Machine-learning estimates, not calculations

{"formula": "Zr₅Si₃(0001) (P6₃/mcm) grown on Al₂O₃(0001) (R-3c)", "xc": "ML-r²SCAN+rVV10", "remark": "this method failed a lab check: work of separation", "separation work [J m⁻²]": 2.64}
{"formula": "Cu(001) in contact with Nb-terminated NbB₂(0001) (aluminium diboride type)", "xc": "ML-r²SCAN+rVV10", "remark": "this method has passed no lab check, and failed one on pairs that react", "ideal work of separation (W_sep) [J m⁻²]": 4.55}
{"formula": "Fd-3m Ge(110) on I-42d MgGeP2(101)", "xc": "ML-r²SCAN+rVV10", "separation work [J m⁻²]": 1.17}
{"formula": "Nb₅Si₃(101) (I4/mcm) grown on B₁₃C₂(0001) (R-3m)", "xc": "ML-r²SCAN+rVV10", "separation work [J m⁻²]": 4.21}
{"formula": "ZnO(11-20) (P6₃mc) grown on GdScO₃(001) (Pnma)", "xc": "ML-r²SCAN+rVV10", "separation work [J m⁻²]": 1.79}
{"formula": "P63/mmc Ta2GaC(0001) on Pnma Cr3C2(001)", "xc": "ML-r²SCAN+rVV10", "separation work [J m⁻²]": 5.34}
{"formula": "HfSi(001) (Pnma) grown on Sr₃SnO(100) (Pm-3m)", "xc": "ML-r²SCAN+rVV10", "separation work [J m⁻²]": 1.43}
{"formula": "Pm-3m TiRe(110) on P42/mnm SnO2(110)", "xc": "ML-r²SCAN+rVV10", "remark": "this method failed a lab check: work of separation", "separation work [J m⁻²]": 3.07}